ML-r²SCAN+rVV10 predicts that I4/mmm In(101) on R-3m Ca2Pt3O8(0001) (remark: this method failed a lab check) has an ideal work of separation (W_sep) of 1.39 J/m^2. ML-HSE06 on a learned potential's paths predicts that Sr diffusion via vacancies in trigonal Nb₄Sr₅O₁₅ (P-3m1, #164) (ion charge: 2, path: the easiest) has a migration barrier of 0.68 eV. ML-hybrid DFT (HSE06) predicts that tetragonal CoTlTe₂ (I4/mcm, #140) has a high-frequency relative permittivity of 14.1. ML-r²SCAN with HSE06 band edges gives O vacancy in Mg2CO4 (P-3m1) (in the growth that favours it most) (remark: further charges may be stable) a midgap formation energy of 2.97 eV. ML-DFT (r2SCAN) predicts that the GaAs(110)–Sc₅Sn₃ interface has an interface energy of -0.77 J/m^2. ML-DFT (r2SCAN) gives rhombohedral SnZnNi₂Sc₄ (R-3m, #166) a formation enthalpy of -0.45 eV atom⁻¹. ML-r²SCAN+rVV10 gives monoclinic bismuth fluoride (C2/m, #12) an estimated band-gap energy of 5.41 eV. ML-r²SCAN+rVV10 with HSE06 band edges predicts that F-43m BAs(110) on C2/m Ga4GeO8(20-1) has a valence band offset Ev(BAs) − Ev(Ga₄GeO₈) of 3.63 eV.